Estimated by a model fitted to DFT

compound; symmetry; system; method; remark; result
monoclinic HfO2; -; Fe at an interstitial site next to Hf at an interstitial site; ML-HSE06; -; pair binding energy (Fe_i(0) + Hf_i(+3) → Fe_i–Hf_i(+3)) 0.55 eV
zinc-blende CdTe; F-43m; manganese at a cadmium site next to interstitial fluorine; ML-HSE06; shallow levels aren't counted; 0/-1 level relative to the VBM 0.58 eV
Si; Fd-3m; Ga on interstitial sites [-1], diamond-cubic; ML-r2SCAN; -; migration barrier 0.86 eV
rhombohedral LaAlO3; -; I_O-P_O pair; ML-estimated HSE06; -; neutral complex dissociation energy 3.5 eV
α-Al2O3; -; substitutional silver on the aluminum sublattice paired with a Zr_Al substitution; ML-predicted HSE06; -; association energy for Ag_Al(-1) + Zr_Al(+1) → Ag_Al–Zr_Al(0) 0.83 eV
4H-SiC; P63mc; single N atom replacing C and a single Be atom replacing C side by side; ML-estimated HSE06; -; complex binding energy for total charge 0 0.8 eV
alpha-quartz SiO2; P3221; tellurium atom occupying an oxygen site beside iron on the silicon site; surrogate HSE06; shallow levels aren't counted; transition level above valence band (0/-1) 3.89 eV
rock-salt TaC; -; Pd_C with a neighbouring V_C; ML-estimated r2SCAN; -; long-range migration barrier 4.06 eV
2H-AlN; -; complex of a Li_Al substitution and P at an Al site; ML-predicted HSE06; -; pair binding energy for a Fermi level at the conduction band's bottom -0.79 eV
diamond; -; P on C's site next to interstitial Cl; estimated HSE06; -; energy lowering upon pairing, P_C(+1) + Cl_i(+1) → P_C–Cl_i(+2) -1.18 eV
monoclinic ZrO2; -; Nb on Zr's site next to interstitial Ni; ML-predicted HSE06; shallow levels aren't counted; transition level above valence band (+1/0) 3.73 eV
β-Si3N4; -; Hf(i) with charge +4; estimated HSE06; -; migration barrier 0.73 eV
zinc-blende ZnS; -; Ag on Zn's site next to Na on Zn's site; ML-predicted HSE06; -; reaction energy gain for Ag_Zn(-1) + Na_Zn(-1) → Ag_Zn–Na_Zn(-2) -0.4 eV
fluorite CaF2; -; Ga replacing a F atom paired with Si on the F site; ML-predicted HSE06; shallow levels aren't counted; ε(+1/0) above the valence band maximum 5.5 eV
hexagonal La2O3; -; nearest-neighbor pair of an extra, interstitial Na atom and Ge replacing a La atom; ML-predicted HSE06; shallow levels aren't counted; ε(+2/0) above the valence band maximum 3.31 eV
InGaZnO4; P2/m; complex of S on the O site and a Sn_Ga substitution, an ordered alloy; ML-predicted HSE06; -; neutral binding energy -0.01 eV
hexagonal BN; -; Ba-on-B substitution and F substituting for N on neighbouring sites; estimated HSE06; shallow levels aren't counted; transition level above valence band (+1/0) 3.91 eV
β-Ga2O3; C2/m; substitutional phosphorus on the oxygen sublattice paired with an extra, interstitial oxygen atom; surrogate HSE06; shallow levels aren't counted; transition level below conduction band (+5/+3) 2.92 eV
cuprite Cu2O; -; K atom at an interstitial site in the +1 charge state; ML-estimated r2SCAN; -; long-range migration barrier 0.23 eV
zinc-blende InP; -; complex of Se occupying one P site and interstitial Cl at nearest-neighbour separation; ML-estimated HSE06; -; complex binding energy for total charge +2 -0.28 eV
anatase (TiO2); -; interstitial Be paired with interstitial Be; surrogate HSE06; -; complex binding energy, Be_i(+2) + Be_i(+2) + 2 e⁻ → Be_i–Be_i(+2) -0.26 eV
wurtzite GaN; -; Mn-on-Ga substitution next to Ba on the Ga sublattice; ML-estimated HSE06; -; fixed-charge binding energy for Ba_Ga(-1) + Mn_Ga(0) → Ba_Ga–Mn_Ga(-1) 0.57 eV
zircon-type ZrSiO4; -; complex of substitutional molybdenum on the silicon sublattice and nitrogen in place of one oxygen atom; estimated HSE06; shallow levels aren't counted; (-1/-2) level measured from the valence band maximum 6.16 eV
bixbyite Sc2O3; -; F atom occupying an O site paired with substitutional W on the Sc sublattice; ML-estimated HSE06; shallow levels aren't counted; location of ε(0/-1) above the valence band edge 4.98 eV